# Approximate values from a learned model for possibly hypothetical materials (not first-principles results)

ML-r²SCAN gives Mg4O8TiZr (C2/m, No. 12) an elastic stiffness constant C66 of 61.4 GPa.
ML-r²SCAN shifted to the HSE06 gap gives FeO4SnTl (P31c, No. 159) a n at 589 nm of 2.12.
ML-r²SCAN + SOC predicts that As2Ga2H6O6 (P2_1/m, No. 11) has a coefficient α of the linear-in-k spin splitting in the conduction band of 0.0000 eV Å.
ML-r²SCAN predicts that Be8FeIn7 (Fd-3m, No. 227) has a magnetization of 0.016 T.
ML-r²SCAN + SOC gives AgCdF3 (R3c, No. 161) a valence-band spin splitting of 10.25 meV.
ML-r²SCAN+U predicts that As4CaFeO12 (C2/c, No. 15) has an elastic stiffness constant C33 of 92 GPa.
ML-r²SCAN gives Fe5S8Y2 (P-42m, No. 111) a highest magnetic moment on any atom of 3.29 μB.
ML-r²SCAN+rVV10 shifted to the HSE06 gap gives H14MnN4O8Sn10 (P-1, No. 2) a photon energy at which the direct absorption coefficient reaches 10 μm⁻¹ of 3.62 eV.